Values estimated by a neural network for materials that may not exist (not first-principles results):

Calculations on rhombohedral Na2CeGaSe4 (space group R3m, rhombohedral) with ML-HSE06 yield an estimated E_g of 1.48 eV. With an ML model of a dielectric-dependent hybrid + spin-orbit coupling, we obtain for CaTi0.25Zr0.75O3/Sr0.5Pb0.5Hf0.5Ti0.5O3 (substrate: SrHfO3(001)) (remark: this method failed a lab check) a ΔE_v (first layer relative to the second layer) of -1.12 eV. Calculations on Na6AlSi3Te4Se6 (space group P1) with ML-r²SCAN+rVV10 yield a modulus of elasticity in shear of 9.3 GPa. Calculations on substitutional chlorine on the oxygen site in monoclinic Dy2WO6 (space group C2/c, monoclinic) with ML-r²SCAN with HSE06 band edges (remark: further charges may be stable; 4f levels left out) yield a (0/1+) level relative to the valence band maximum of 3.33 eV. Calculations on tetragonal CsRb2Na3H6S6 (space group I4/m, tetragonal) with ML-r²SCAN yield a low-frequency dielectric constant of 8.1. Calculations on (As2Sb3H12)(AsF4) (space group P1) with ML-r²SCAN+rVV10 yield a modulus of elasticity in shear of 4.59 GPa. Calculations on tetragonal Cu3SnTe4 (space group I-42m, tetragonal) with ML-r²SCAN yield a bulk modulus B_0 of 55 GPa. Calculations on the Re(0001)/PbI2 monolayer junction with ML-r²SCAN+rVV10 yield an unrelaxed W_sep of 0.68 J/m2.